## Fm-3m CoSi2(111) on I4/mmm Cs2HgO2(110), fit 3
ML-r2SCAN+rVV10 with HSE06 band edges results
remark: this method failed a lab check
electron barrier: 1.17 eV